## Pd8BiAs2 (space group C2/m)
ML-r²SCAN results
absorption of a small sphere in water (700 to 1350 nm): 5.20 μm²/μm³